Neural-network predictions for possibly hypothetical materials (not calculations):

SrLa12CuSn2O26 [C2] | ML-r2SCAN | predicted band gap: 0.65 eV
TlSn(SO4)F [P-1] | ML-r2SCAN | static dielectric constant: 21.6